Predictions of a model fitted to DFT (not first-principles results).

At the ML-r2SCAN level, trigonal Sr3Zn2Cu2P4 (P-3m1) shows a density of 4.7 g/cm³.

According to ML-r2SCAN, Zn5Mo2Ga5 (C2/m) has an interband ε2 (1.25 eV) of 17.

At the ML-r2SCAN level, In2Ti4O11 (C2/c) (at 300 K) shows a median lifetime (heat carriers) of 7 ps.

At the ML-r2SCAN level, orthorhombic Cr2VBO6 (Pna2_1) shows a distance to the next valence band of 0.01 eV.

At the ML-HSE06 level, cubic Ag3VSe4 (P-43m) shows a refractive index of 2.3.

According to ML-r2SCAN+U, monoclinic RbFeMn2O6 (C2/c) has a bulk over shear modulus of 1.9.

At the ML-r2SCAN level, SrCoGa (C2/m) shows a rms Fermi velocity of 4.0 ×10⁵ m/s.

According to ML-r2SCAN, tetragonal CuPt6Si2 (P4/mmm) has a reflectance (550 nm) of 62 %.